Surrogate-model predictions

Task: estimate the ML-predicted HSE06 result for an indium vacancy paired with an iron atom at an interstitial site in bixbyite In2O3.
Answer: energy gain upon v_In(0) + Fe_i(+2) → v_In–Fe_i(+2) 2.45 eV

Q: What does surrogate HSE06 give for K on Ge's site next to S on O's site in α-quartz GeO2 (P3121)?
A: The stabilization energy of the pair in K_Ge(-1) + S_O(0) → K_Ge–S_O(-1) is 2.99 eV.

Q: What does ML-estimated HSE06 give for interstitial C next to interstitial Li in C (Fd-3m)?
A: The binding energy (positive if they attract) (Fermi level at mid-gap) is 2.63 eV.

Task: estimate the estimated HSE06 result for P at a Ge site paired with S at a Ge site in diamond-cubic Ge (Fd-3m).
Answer: energy lowering upon pairing, P_Ge(+1) + S_Ge(0) → P_Ge–S_Ge(+1) 0.92 eV

Task: estimate the estimated HSE06 result for the first-neighbour pair formed by the B_Zr substitutional defect and O at an interstitial site in Hf0.5Zr0.5O2 in hafnia's polar orthorhombic form, with Hf and Zr in alternate (001) planes.
Answer: pair binding energy for a Fermi level at the host's own trapped hole's level 1.06 eV

Task: estimate the estimated HSE06 result for substitutional Ge on the Al sublattice beside substitutional As on the N sublattice in wurtzite AlN.
Answer: Fermi-level-dependent binding energy at the conduction band's bottom 0.9 eV

Q: What does ML-HSE06 give for Al on Ga's site next to a vacancy of Ga in CuAu-I ordered InGaAs2 (P-4m2) (an ordered alloy)?
A: The binding energy (positive if they attract) (Al_Ga(0) + v_Ga(-1) → Al_Ga–v_Ga(-1)) is 0.05 eV.

Task: estimate the ML-HSE06 result for the P_Zr substitutional defect in the first coordination shell of the P_Zr substitutional defect in monoclinic ZrO2 (P21/c).
Answer: binding energy for E_F pinned at mid-gap 0.89 eV

Task: estimate the ML-estimated HSE06 result for Lu on Si's site next to interstitial Li in alpha-quartz SiO2 (P3221).
Answer: binding energy (positive if they attract) (between neutral defects) 7.02 eV

Q: What does estimated HSE06 give for Be substituting for Zn next to interstitial Co in crystalline InGaZnO4, with Ga and Zn ordered in rows?
A: The binding energy of the complex formed via Be_Zn(+1) + Co_i(+2) → Be_Zn–Co_i(+3) is 0.49 eV.

Task: estimate the ML-predicted HSE06 result for a nearest-neighbor pair of a nitrogen atom at an interstitial site and a Ge_In substitution in cubic InP (F-43m).
Answer: binding energy at E_F = the conduction band's bottom 0.84 eV

Q: What does ML-predicted HSE06 give for the nearest-neighbour configuration of one Ni atom in an interstitial position and Zr occupying one Ga site in zinc-blende GaAs?
A: The binding energy (positive if they attract) (between neutral defects) is 0.14 eV.

Q: What does estimated HSE06 give for Ga in place of one Al atom paired with a Co_i interstitial in alpha-Al2O3 (R-3c)?
A: The binding energy (Fermi level at the conduction band's bottom) is 0.37 eV.

Q: What does ML-predicted HSE06 give for a complex of C replacing a Hf atom and F on the O site in polar orthorhombic HfO2?
A: The binding energy of the pair in charge state +3 is 0.59 eV.

Q: What does surrogate HSE06 give for a single Li interstitial in the first coordination shell of the Cl interstitial in diamond cubic Si?
A: The complex binding energy, Cl_i(+1) + Li_i(+1) → Cl_i–Li_i(+2) is -0.04 eV.

Q: What does surrogate HSE06 give for one Al atom in place of a host Ga atom and a single La atom replacing Ga on neighbouring sites in alpha-GaN?
A: The binding energy associated with Al_Ga(0) + La_Ga(+1) → Al_Ga–La_Ga(+1) is 0.1 eV.